| crystal | space group | system | functional | remark | result |
|---|---|---|---|---|---|
| BaSi7Ag2Te2Se11 | P1, #1 | - | ML-r2SCAN+rVV10 | - | effective mass of a hole (m*_h) 1.85 m₀ |
| BN(0001) [P6_3/mmc]/LiI(110) [Fm-3m] | - | - | ML-r2SCAN+rVV10 | this method failed a lab check | ideal work of separation 0.23 J/m^2 |
| Y8Fe4Ti4As3Se12S (001) | P4mm, #99 | - | ML-r2SCAN | - | surface energy σ 0.42 J/m^2 |
| TiC(100) [Fm-3m] on a MnO2(100) [P4_2/mnm] substrate | - | - | ML-r2SCAN+rVV10 with HSE06 band edges | this method failed a lab check | φ_Bn 0.26 eV |
| In0.5Ga0.5Sb/GaP0.6875Sb0.3125 on In0.75Al0.25As(001) | - | - | ML-HSE06 with spin–orbit coupling | this method failed a lab check | conduction band offset (GaP0.6875Sb0.3125 relative to In0.5Ga0.5Sb) -0.19 eV |
| BaMoO3(100) [Pm-3m]/SrSe(100) [Fm-3m] | - | - | ML-r2SCAN+rVV10 | this method failed a lab check | ideal work of separation 1.04 J/m^2 |
| amorphous aluminum silicon oxynitride (Si/(Al+Si) = 0.37, N/(N+O) = 0.37) | - | - | ML-r2SCAN | a learned potential made the glass | DC dielectric constant 8.3 |
| Zn5As2S10 | C222, #21 | As antisite on the S site | ML-r2SCAN with HSE06 band edges | further charges may be stable | (0/-) defect level above the top of the valence band 1.28 eV |
| SiO2/HfO2 (amorphous, oxide dipole layer with Ti/Al = 75/25) | - | - | ML-r2SCAN | a learned potential made the glass; this method failed a lab check; the HfO2 is largely crystalline | shift in threshold voltage 0.006 V |
| ordered GaSb0.75As0.25 | I-42m, #121 | - | ML-r2SCAN | - | bulk elastic modulus 58 GPa |
| ordered Sc0.5Ga0.5N | I4_1/amd, #141 | - | ML-PBEsol | - | bulk elastic modulus 208 GPa |
| amorphous B36H32N23Si9 at 1.649 g/cm³ | - | - | ML-r2SCAN | a learned potential made the glass | DC dielectric constant 5.17 |